Estimates for ideal, clean interfaces

At the surrogate r2SCAN+rVV10 level, R-3m KNdTe2(0001) on Cmce KO(111) shows a separation work of 0.75 J/m^2.

At the surrogate r2SCAN+rVV10 level, hexagonal NbN(10-12) on cubic YZn(110) shows a separation work of 3.68 J/m^2.

At the surrogate r2SCAN+rVV10 level, β-Mo2N(001) on tetragonal FeGa3(001) (remark: this method failed a lab check: work of separation) shows a separation work of 3 J/m^2.

At the surrogate r2SCAN+rVV10 level, hexagonal CrSi2(10-10) on tetragonal MnO2(110) shows a separation work of 2.87 J/m^2.

According to surrogate r2SCAN+rVV10, orthorhombic YGe(010) on rock-salt KH(110) (remark: this method failed a lab check: work of separation) has a separation work of 0.79 J/m^2.

At the surrogate r2SCAN+rVV10 level, Pm-3m ScAl3(111) on P21/c MoO2(10-1) shows a separation work of 2.8 J/m^2.

At the surrogate r2SCAN+rVV10 level, Fm-3m Pb(100) on Fd-3m LaRu2(110) shows a separation work of 2.08 J/m^2.

At the surrogate r2SCAN+rVV10 level, orthorhombic GdAlO3(001) on zinc-blende ZnTe(110) shows a separation work of 0.62 J/m^2.